Estimates for ideal, clean interfaces

Formula, Method, Remark, Work of separation [J/m²]
Pnma YF3(010) on P-4m2 CdZnTe2(112) [zincblende (110)], surrogate r2SCAN+rVV10, -, 0.32
cubic Cu(110)/monoclinic YNbO₄(010), surrogate r2SCAN+rVV10, this method failed a lab check: work of separation, 0.95